Neural-network predictions for materials that may not exist.

ML-r2SCAN meta-GGA run on ScReAl in Imma, orthorhombic finished: shear modulus = 81 GPa
ML-r2SCAN meta-GGA run on SrLu₂HfSe₆ in Cmcm, orthorhombic, neutral missing Se atom, μ_Se at the Se-rich limit finished: defect formation energy = 4.27 eV
ML-r²SCAN+rVV10 with HSE06 band edges run on Fd-3m Si(111) on R-3m Bi2Se3(0001) finished: valence offset (film less substrate) = 0.27 eV
ML-r2SCAN meta-GGA run on (10-11) PbHgSe₂ surface in P3m1, trigonal finished: surface energy = 0.20 J/m²
ML-HSE06 hybrid DFT run on Rb2Na3Br5 in C2/m finished: electronic permittivity = 2.60
ML-r2SCAN meta-GGA run on Rb₂Pt₂Ge in Immm, orthorhombic finished: predicted band gap = 0.00 eV
ML-r²SCAN+rVV10 run on FeSiS in P2₁/c, monoclinic finished: energy of formation = -0.36 eV per atom
ML-r²SCAN with HSE06 band edges run on ZrW₂/α-Ga₂O₃ (0001) Schottky junction (remark: this method failed a lab check) finished: electron barrier = 0.17 eV
ML-r2SCAN meta-GGA run on TiCo15BP15 in Cm finished: shear modulus = 123 GPa
ML-HSE06 hybrid DFT run on Sr₂Li₅Si₂Ag₅Se₁₁ in I222, orthorhombic finished: predicted band gap = 1.48 eV
ML-r²SCAN+rVV10 run on (010) Sc₄AuS₂ surface in Cmcm, orthorhombic finished: work function = 3.30 eV
ML-HSE06 + spin-orbit coupling run on silicon–SiGe (Ge fraction 0.53125) heterointerface on a (001) Si₀.₈₁₂₅Ge₀.₁₈₇₅ substrate (remark: this method failed a lab check) finished: electron barrier from the first layer into the second = 0.31 eV